Neural-network predictions for known or invented materials.

| Formula | Symmetry | Theory | Crystal binding energy relative to isolated atoms [eV atom⁻¹] |
|---|---|---|---|
| cubic europium platinum antimonide (EuPtSb) | #198 | ML-r2SCAN+rVV10 | 4.82 |
| cubic intermetallic CoSr3V4 | #229 | ML-DFT-r2SCAN | 3.35 |
| tetragonal scandium ruthenium iridium silicide (ScRuIrSi2) | #119 | ML-DFT-r2SCAN | 6.38 |
| Ti12Ta4Sb15 | P4/mmm | ML-DFT-r2SCAN | 4.48 |